Learned estimates of DFT results for known or invented materials (not simulated directly)

CsICl₂(101̄1) (R3̄m)/BeSiN₂(010) (Pna2₁) stack by ML-r2SCAN+rVV10 (remark: this method failed a lab check) => separation work 0.7 J/m^2